# ML estimates for real and hypothetical materials (not simulated directly)

orthorhombic Sr2ZnP3 (Fmmm, #69) by ML-r²SCAN => Drude plasma frequency 2.54 eV
TiTa2Cr (P4/mmm) by ML-r²SCAN => Drude plasma frequency 5.28 eV
trigonal Ca2Ni6Sn (P-3m1, #164) by ML-r²SCAN => Drude plasma frequency 2.98 eV
orthorhombic Ti4Al4Co3Ag (Cmmm, #65) by ML-r²SCAN => Drude plasma frequency 2.39 eV
hexagonal YHg3 (P6_3/m, #176) by ML-r²SCAN => Drude plasma frequency 4.61 eV
CaLuCo3Ir3O13 (P21/c) by ML-r²SCAN => Drude plasma frequency 1.00 eV
orthorhombic Ba6Sb2N (Cmce, #64) by ML-r2SCAN+rVV10 => Drude plasma frequency 1.22 eV
tetragonal Hf14Cu2SnRu21 (P-4, #81) by ML-r²SCAN => Drude plasma frequency 3.60 eV
monoclinic Ag4As2Pd24Au3 (P2/m, #10) by ML-r²SCAN => Drude plasma frequency 3.57 eV
orthorhombic SmZr2Al (Cmcm, #63) by ML-r²SCAN => Drude plasma frequency 2.63 eV
trigonal Hg5TeSe4 (P3m1, #156) by ML-r²SCAN => Drude plasma frequency 0.32 eV
tetragonal Y2Pd3RhGa4 (P-4m2, #115) by ML-r²SCAN => Drude plasma frequency 4.54 eV
tetragonal SrMg2Cu2Au7 (P4_2nm, #102) by ML-r²SCAN => Drude plasma frequency 5.34 eV
tetragonal Ta3Nb3Ru2 (P4/nmm, #129) by ML-r²SCAN => Drude plasma frequency 5.13 eV
Cs4SnSbRh4 (C2/m) by ML-r²SCAN => Drude plasma frequency 1.88 eV
tetragonal CeRuB3 (P4mm, #99) by ML-r²SCAN => Drude plasma frequency 2.02 eV
Ag3ZnSn (P21/m) by ML-r²SCAN => Drude plasma frequency 6.26 eV
cubic La3Th4Ga3 (Im-3m, #229) by ML-r²SCAN => Drude plasma frequency 2.74 eV
triclinic Zr4Ni (P-1, #2) by ML-r²SCAN => Drude plasma frequency 2.46 eV
tetragonal Sr2RhGe2 (P4/mbm, #127) by ML-r²SCAN => Drude plasma frequency 2.77 eV
tetragonal TaPd2Ag (P4/mmm, #123) by ML-r²SCAN => Drude plasma frequency 5.99 eV
YMgSc4Se8 (R3m) by ML-r²SCAN => Drude plasma frequency 1.69 eV
rhombohedral La16Y8Al2Ga4Au3 (R-3m, #166) by ML-r²SCAN => Drude plasma frequency 1.74 eV
tetragonal Ca4Ag2N (I4/mmm, #139) by ML-r²SCAN => Drude plasma frequency 3.18 eV
triclinic LaSbIr45RhO7 (P1, #1) by ML-r²SCAN => Drude plasma frequency 2.99 eV
Hf8Th2AgAs3 (P6/mmm) by ML-r²SCAN => Drude plasma frequency 2.92 eV
hexagonal ScNiO (P6_3/mmc, #194) by ML-r²SCAN => Drude plasma frequency 4.15 eV
monoclinic Ba4GaPt2 (Cm, #8) by ML-r²SCAN => Drude plasma frequency 1.78 eV
Hf3Cu3Bi4 (I-43d) by ML-r²SCAN => Drude plasma frequency 2.25 eV
Ca2In9Sn (P4/mmm) by ML-r²SCAN => Drude plasma frequency 5.73 eV
ScMg3Ag (C2/m) by ML-r²SCAN => Drude plasma frequency 3.86 eV
orthorhombic V2Rh5Ge (Pbam, #55) by ML-r2SCAN, from the Fermi surface => mean free-carrier plasma frequency ωpl 2.08 eV